This document contains no calculations or measurements, only machine-learned estimates of what each named method would give. Some random noise has been added.

The ML-estimated r2SCAN meta-GGA result for the segregation energy (best interface site versus semiconductor bulk, negative values favour pile-up) of the NbB/Si(001) interface with a substitutional Al atom (remark: an idealized interface) is -1.6 eV.
Within ML-estimated r2SCAN meta-GGA, the bulk-to-interface segregation energy for H at an interstitial site at the junction of Nb and Si(001) (remark: an idealized interface) comes to about -1.5 eV.
In the case of Li at an interstitial site where Ti<sub>5</sub>Sn<sub>3</sub> meets Si(111) (remark: an idealized interface), the segregation energy (dopant energy at the best interface site minus that inside the semiconductor) from ML-estimated r2SCAN meta-GGA is -0.3 eV.
ML-estimated r2SCAN meta-GGA | F at an interstitial site where Zn (hcp) meets Si(001) (remark: an idealized interface) | best-site segregation energy (interface minus semiconductor interior) | -1.0 eV
At the ML-estimated r2SCAN meta-GGA level, the best-site segregation energy (interface minus semiconductor interior) for a single Ga atom replacing Ge at the plane of contact between CoSi<sub>2</sub> (fluorite type) and Ge(111) (remark: an idealized interface) is -0.31 eV.
In the ML-estimated r2SCAN meta-GGA description of a substitutional Te atom at the interface of HfGe on Ge(110) (remark: an idealized interface), the minimum segregation energy (interface minus semiconductor interior, at the most favourable site) is -1.9 eV.
The ML-estimated r2SCAN meta-GGA value of the segregation energy (minimum dopant energy over interface sites minus its energy within the semiconductor) for an interface between TaRu and SiGe(001) containing B at an interstitial site (remark: an idealized interface) is -3.75 eV.
Q: What is the ML-estimated r2SCAN meta-GGA interface segregation energy (referenced to the dopant inside the semiconductor, negative if the best interface site attracts it) for Nb at an interstitial site sitting between the a-Nb<sub>2</sub>O<sub>5</sub> film and the Si(001) surface (remark: an idealized interface; a learned potential made the glass)? A: -0.12 eV.
Note that the ML-estimated r2SCAN meta-GGA dopant segregation energy for the Ta_i defect at the LaIr<sub>5</sub>/Si(111) interface (remark: an idealized interface) is -2.3 eV.
Based on ML-estimated r2SCAN meta-GGA, the dopant segregation energy (positive if the dopant prefers the semiconductor interior to every interface site) for Nb (bcc) on Si(001) with one Ag atom in an interstitial position at the interface (remark: an idealized interface) is estimated at -1.8 eV.
If you need the dopant segregation energy (positive if the dopant prefers the semiconductor interior to every interface site) for the vanadium interstitial at the buried interface of a-Al<sub>0.6</sub>Si<sub>0.4</sub>O<sub>1.7</sub>-covered Si(001) (remark: an idealized interface; a learned potential made the glass), ML-estimated r2SCAN meta-GGA gives -0.06 eV.
Method: ML-estimated r2SCAN meta-GGA; property: segregation energy per atom (most stable interface position minus a position inside the semiconductor); structure: interstitial Li at the interface of SiGe(110) with an overlayer of TiSi<sub>2</sub> (remark: an idealized interface); value: -0.66 eV.
In this work, the best-site segregation energy for the TiSi/Ge(110) heterointerface hosting the Ti interstitial (remark: an idealized interface) at the ML-estimated r2SCAN meta-GGA level is -2.7 eV.
With exchange and correlation described by ML-estimated r2SCAN meta-GGA, the dopant segregation energy (positive if the dopant prefers the semiconductor interior to every interface site) for the N_Ge substitutional defect at the interface between PtGa<sub>2</sub> (fluorite type) and Ge(111) (remark: an idealized interface) is -0.55 eV.
The ML-estimated r2SCAN meta-GGA number for the segregation energy per dopant atom of an extra Zn atom between lattice sites at the interface that Ge(001) forms with CaGe (remark: an idealized interface) is -1.57 eV.
When the Zn-on-Si substitution located at the Si(111)/Sb boundary (remark: an idealized interface) is treated with ML-estimated r2SCAN meta-GGA, the interfacial segregation energy (energy at the preferred interface site, taking the semiconductor interior as zero) is -1.15 eV.
